However they are worded, all statements below give machine-learned estimates of the named method's results, not calculations or measurements. Some random noise has been added.

Here the pair binding energy (neutral charge states, negative if unbound) for a pair of adjacent defects in Al2O3 (C2/m) comprising the Te-on-O substitution and N at an interstitial site is given by ML-predicted HSE06 as about 0.81 eV.
Within the ML-predicted HSE06 approximation, the binding energy for interstitial O directly beside Zr at a site normally held by Ga in wurtzite GaN (remark: all defects neutral) takes the value about 3.11 eV.
If you need the pair stabilization energy (energy saved by combining two neutral defects into a neutral complex) for a single Ag interstitial immediately neighbouring P substituting for O in rutile GeO2, ML-predicted HSE06 gives about 2.7 eV.
For a single F atom replacing O and one Li atom in an interstitial position side by side in α-quartz SiO2, the binding energy (cost of moving the two defects far apart, all species neutral) expected from ML-predicted HSE06 is about 0.69 eV.
Result for the first-neighbour pair formed by the O_i defect and an interstitial O atom in CeO2, ML-predicted HSE06 level, binding energy (energy released when two neutral defects form a neutral pair): -0.02 eV.
Checked the ML-predicted HSE06 pair stabilization energy (energy saved by combining two neutral defects into a neutral complex) for Ag on the Zr sublattice next to Si occupying one O site in monoclinic ZrO2 and got 5.1 eV.
Q: What is the ML-predicted HSE06 neutral-state binding energy for a single Br atom replacing O as a nearest neighbour of S on the O sublattice in crystalline InGaZnO4, with Ga and Zn ordered in rows? A: -0.2 eV.
